Estimated by a model fitted to DFT

- wurtzite ZnO, Na dopant on a Zn site next to vanadium in an interstitial position: surrogate DFT-HSE06 pair binding energy (Na_Zn⁻ + vanadium_i²⁺ → (Na_Zn-vanadium_i)⁺, positive means attraction) 1.34 eV
- sphalerite ZnTe, Mg-Si pair (Mg_Zn–Si_Zn): ML-estimated DFT-HSE06 pair binding energy (Mg_Zn⁰ + Si_Zn²⁺ → (Mg_Zn-Si_Zn)²⁺, positive means attraction) 0.12 eV
- alpha-quartz SiO2, Al-Be pair (Al_Si–Be_i): ML-DFT-HSE06 pair binding energy (Al_Si⁻ + Be_i²⁺ → (Al_Si-Be_i)⁺, positive means attraction) 2.89 eV
- rutile GeO2 (P42/mnm), B on Ge's site next to Ga on Ge's site: estimated DFT-HSE06 pair binding energy (p-type limit, EF = Ev, positive means attraction) 0.88 eV